A fitted model's guesses for possibly hypothetical materials (not first-principles results).

Calculations on Y3WO7 (space group Pc) with ML-r²SCAN yield an electron effective mass m* of 2.55 m_e.